Surrogate-model predictions

Crystal	Case	Functional	Binding energy (positive if they attract) (N_O(+4) + Fe_i(+3) → N_O–Fe_i(+7)) [eV]
m-hafnia	pair made of a N-on-O substitution and a Fe interstitial defect	estimated HSE06	-1.89